A fitted model's guesses.

ML-r2SCAN meta-GGA run on GeSn₂O₆ (space group P4₂/mnm, no. 136) finished: electron effective mass = 0.228 m_e
ML-r2SCAN+rVV10 run on C₁₇H₁₃FO₄Se (space group P1̄, no. 2) finished: electron effective mass = 7.5 m_e
ML-r2SCAN meta-GGA run on Mg₄N₂Te (space group Cmcm, no. 63) finished: electron effective mass = 0.255 m_e
ML-r2SCAN+rVV10 run on C₁₃H₁₂FNO₄ (space group P1̄, no. 2) finished: electron effective mass = 8.4 m_e
ML-r2SCAN+U+rVV10 run on CrO(AsO₄) (space group P2₁/c, no. 14) finished: electron effective mass = 5.4 m_e
ML-r2SCAN+rVV10 run on CsAgCrCl₆ (space group C2, no. 5) finished: electron effective mass = 14.0 m_e
ML-r2SCAN meta-GGA run on AgBe₂LuSe₄ (space group I4̄2m, no. 121) finished: electron effective mass = 0.64 m_e
ML-HSE06 + SOC run on RaZn(CO₃)Cl₂ (space group P6₃/m, no. 176) finished: electron effective mass = 0.51 m_e
ML-r2SCAN+U run on CsNiSrF₅ (space group P1̄, no. 2) finished: electron effective mass = 18.9 m_e
ML-r2SCAN+rVV10 run on Ge6H8N2O4Se (space group P21/m) finished: electron effective mass = 0.66 m_e
ML-HSE06 with spin-orbit coupling where it matters, over all directions run on YInN₂ (space group Pmc2₁, no. 26) finished: electron effective mass = 0.254 m_e
ML-r2SCAN meta-GGA run on Cs₄BiMo₂IO₁₃ (space group P312, no. 149) finished: electron effective mass = 2.43 m_e
ML-r2SCAN+rVV10 run on FrCuPaSe₃ (space group R3m, no. 160) finished: electron effective mass = 8.2 m_e
ML-r2SCAN+rVV10 run on AgCd₂GaSe₄ (space group Pmn2₁, no. 31) finished: electron effective mass = 0.113 m_e
ML-r2SCAN+rVV10 run on Ba₃La₃Cu₂NiS₉ (space group C2/m, no. 12) finished: electron effective mass = 3.6 m_e
ML-r2SCAN meta-GGA run on Sr₂Sc₂O₅ (space group Pnna, no. 52) finished: electron effective mass = 1.13 m_e